| Compound | Symmetry | Case | Method | Migration barrier [eV] |
|---|---|---|---|---|
| P4N4Br8 | P42/n | P migration by the vacancy mechanism, charge: 3, path: the easiest | ML-r2SCAN on a learned potential's paths | 1.2 |